Predictions of a model fitted to DFT for real and hypothetical materials (not first-principles results):

Compound  Symmetry  System  Functional  Remark  Result
B2AsP  P-4m2  interstitial H  an ML model of the study of a defect (r2SCAN, against HSE06's band edges)  further charges may be stable  defect formation energy at mid-gap under the most favorable growth conditions 3.1 eV
TlCd2GaSe4  I-42m  Cd on Ga's site, in the growth that favours it most  ML-r2SCAN+rVV10 with HSE06 band edges  further charges may be stable  midgap formation energy 0.2 eV